Estimates for ideal, clean interfaces

Calculations on P(010)/cubic PbTiO$_{3}$(110) with ML-estimated r²SCAN+rVV10 yield a work per unit area to separate the interface into two free surfaces of 0.3 J m⁻².
With ML-estimated r²SCAN+rVV10, we obtain for P63/mmc CuS(0001) on I4/mmm WSi2(110) a work per unit area to separate the interface into two free surfaces of 1.9 J m⁻².
With ML-estimated r²SCAN+rVV10, we obtain for LuNbO$_{4}$(010)/In$_{2}$Si$_{2}$O$_{7}$(010) a work per unit area to separate the interface into two free surfaces of 0.8 J m⁻².
With ML-estimated r²SCAN+rVV10, we obtain for P-6m2 MoC(11-20) on I4/mcm Mo5Si3(110) a work per unit area to separate the interface into two free surfaces of 4.4 J m⁻².
Calculations on R-3m Sb(0001) on R-3m Ti5Al2C3(0001) with ML-estimated r²SCAN+rVV10 yield a work per unit area to separate the interface into two free surfaces of 2.1 J m⁻².
Calculations on TiB(001)/AcH$_{2}$(110) with ML-estimated r²SCAN+rVV10 yield a work per unit area to separate the interface into two free surfaces of 1.7 J m⁻².
Calculations on Hf(0001) on Ti-ended Ti3SiC2(0001) (312 MAX structure) with ML-estimated r²SCAN+rVV10 (remark: this method has passed no lab check, and failed one on pairs that react) yield a reversible work per unit area to separate the interface into two free surfaces of 4.1 J m⁻².
With ML-estimated r²SCAN+rVV10, we obtain for tetragonal ZrO$_{2}$(100)/B(11$\bar{2}$0) a work per unit area to separate the interface into two free surfaces of 2 J m⁻².
Calculations on Na(110) bonded to orthorhombic perovskite-type NaTaO$_{3}$(120) with ML-estimated r²SCAN+rVV10 (remark: this method failed a lab check: a work of adhesion's change between two substrates) yield a reversible work per unit area to separate the interface into two free surfaces of 0.7 J m⁻².
With ML-estimated r²SCAN+rVV10, we obtain for R-3m Sb2Te3(0001) on F-43m ZnTe(111)B a work per unit area to separate the interface into two free surfaces of 0.3 J m⁻².
With ML-estimated r²SCAN+rVV10, we obtain for Pb(100)/Na$_{2}$Te(110) (remark: this method failed a lab check: work of separation) a work per unit area to separate the interface into two free surfaces of 0.4 J m⁻².
With ML-estimated r²SCAN+rVV10, we obtain for Fe$_{4}$N(100)/RuS$_{2}$(100) (remark: this method failed a lab check: work of separation) a work per unit area to separate the interface into two free surfaces of 3.3 J m⁻².
With ML-estimated r²SCAN+rVV10, we obtain for ZrSi(010)/ZrS$_{2}$(0001) (remark: this method failed a lab check: work of separation) a work per unit area to separate the interface into two free surfaces of 0.4 J m⁻².
With ML-estimated r²SCAN+rVV10, we obtain for TiAl(101) bonded to rock salt-type NaCl(110) (remark: this method failed a lab check: a work of adhesion's change between two substrates) a reversible work per unit area to separate the interface into two free surfaces of 0.6 J m⁻².
Calculations on Y$_{3}$TaO$_{7}$(110)/ThS$_{2}$(001) with ML-estimated r²SCAN+rVV10 yield a work per unit area to separate the interface into two free surfaces of 1.6 J m⁻².
With ML-estimated r²SCAN+rVV10, we obtain for TiTe$_{2}$(0001)/RuB$_{2}$(100) a work per unit area to separate the interface into two free surfaces of 0.9 J m⁻².
Calculations on δ-NbN(100)/AgI(110) with ML-estimated r²SCAN+rVV10 (remark: this method failed a lab check: work of separation) yield a work per unit area to separate the interface into two free surfaces of 0.6 J m⁻².
With ML-estimated r²SCAN+rVV10, we obtain for P63/mmc Ta2GaC(0001) on Fm-3m SnF3(111) (remark: this method failed a lab check: work of separation) a work per unit area to separate the interface into two free surfaces of 1.6 J m⁻².
Calculations on R-3m Bi4Te3(10-14) on R-3c MgCO3(10-14) with ML-estimated r²SCAN+rVV10 yield a work per unit area to separate the interface into two free surfaces of 0.3 J m⁻².
Calculations on HfH$_{2}$(101)/Zn$_{2}$V$_{2}$O$_{7}$(110) with ML-estimated r²SCAN+rVV10 (remark: this method failed a lab check: work of separation) yield a work per unit area to separate the interface into two free surfaces of 2 J m⁻².
With ML-estimated r²SCAN+rVV10, we obtain for CaI$_{2}$(0001)/FeGa$_{3}$(111) a work per unit area to separate the interface into two free surfaces of 0.3 J m⁻².
With ML-estimated r²SCAN+rVV10, we obtain for Pd(001) on Y2Si2O7(111) (thortveitite structure) (remark: this method failed a lab check: a work of adhesion's change between two substrates) a reversible work per unit area to separate the interface into two free surfaces of 1 J m⁻².
Calculations on Pnma LaFeO3(100) on Pnma CaSnO3(001) with ML-estimated r²SCAN+rVV10 yield a work per unit area to separate the interface into two free surfaces of 3 J m⁻².
With ML-estimated r²SCAN+rVV10, we obtain for Cmcm ZrSi2(021) on Cmcm DyCl3(001) (remark: this method failed a lab check: work of separation) a work per unit area to separate the interface into two free surfaces of 0.3 J m⁻².
Calculations on Na(110) bonded to olivine-type BeAl$_{2}$O$_{4}$(100) with ML-estimated r²SCAN+rVV10 (remark: this method failed a lab check: a work of adhesion's change between two substrates) yield a reversible work per unit area to separate the interface into two free surfaces of 1.2 J m⁻².
With ML-estimated r²SCAN+rVV10, we obtain for TiGe$_{2}$(010)/cubic CdSe(111)A (remark: this method failed a lab check: work of separation) a work per unit area to separate the interface into two free surfaces of 1.1 J m⁻².
Calculations on WSi$_{2}$(110)/NiCl$_{2}$(0001) with ML-estimated r²SCAN+rVV10 (remark: this method failed a lab check: work of separation) yield a work per unit area to separate the interface into two free surfaces of 0.4 J m⁻².
With ML-estimated r²SCAN+rVV10, we obtain for TaS$_{2}$(0001)/Sb(0001) a work per unit area to separate the interface into two free surfaces of 0.4 J m⁻².
Calculations on Cu(111)/IrGe(011) with ML-estimated r²SCAN+rVV10 yield a work per unit area to separate the interface into two free surfaces of 2.8 J m⁻².
With ML-estimated r²SCAN+rVV10, we obtain for ScRh$_{3}$(100)/YbHg(110) a work per unit area to separate the interface into two free surfaces of 3.3 J m⁻².
Calculations on SrMg$_{2}$N$_{2}$(0001)/K$_{3}$Sb(10$\bar{1}$0) with ML-estimated r²SCAN+rVV10 yield a work per unit area to separate the interface into two free surfaces of 0.4 J m⁻².
Calculations on Pb(111) bonded to FeSi-type CoSi(001) with ML-estimated r²SCAN+rVV10 (remark: this method has passed no lab check, and failed one on pairs that react) yield a reversible work per unit area to separate the interface into two free surfaces of 1.6 J m⁻².